crystal  symmetry  theory  remark  predicted VBM–CBM gap [eV]
Ac1 Ni1 O6 Tc1  P312  ML-HSE06  -  1.39
B3 F4 H20 N1 S2  C2  ML-HSE06  -  7.56
Ba6 O18 Pt1 Si5  P3m1  ML-HSEsol  -  4.02
Sr4SnGeW2O12  Pbcm  ML-HSE06  -  1.21
Sr3RuP4  C2/m  ML-HSE06  -  0.04
Sc2Cr3O12 (scandium chromate)  P-3  ML-HSE06  -  3.64
Al1 S5 Sc1 Sr2  Cmc21  ML-HSE06  -  3.03
F4 Nb3 O8 V1  P-1  ML-HSE06  -  3.36
Be2 K2 O15 Si6  Cmc21  ML-PBE0  -  7.55
Ge1 N3 Sr1 Y1  P21  ML-HSE06  -  3.58
S1 Se5 Sr6  C2/m  ML-G0W0 with spin-orbit coupling  -  3.88
Nd3 O6 Y1  R-3  ML-HSE06  4f levels left out  5.58
(NH4)2HPO3·H2O  P21/c  ML-HSE06  -  6.83
C2 O5 Sr1  Pc  ML-GW (G0W0@r²SCAN)  -  8.95
In7 Na4 P9 Zn1  R-3  ML-HSE06  -  1.26
Pd3Al2F  Pnma  ML-HSE06  -  0.00
Rb2Sn4TeI8  I4/m  ML-HSEsol  -  2.15
Cs9AlS2F8  P-3m1  ML-HSE06  -  3.25
In4 K3 P8  C2/m  ML-HSE06  -  1.49
Cl6 H2 Rh1  C2/c  ML-HSE06  -  0.99
Al1 La1 O5 Po1  Pbca  ML-HSE06  -  4.30
Ge3 Na7 S7  P-1  ML-HSE06  -  2.55
Br6 Na1 Np1 Tl1  P-31c  ML-HSE06  -  2.52
Dy2 O6 W1  C2/c  ML-HSE06  4f levels left out  4.22